crystal; symmetry; functional; remark; result
cubic NaInGe; F4̄3m; ML-DFT-r2SCAN; -; shear modulus 29.5 GPa
cubic NbC(100) grown on cubic Ir(100); -; ML-r2SCAN+rVV10; this method failed a lab check; work of separation 3.79 J/m²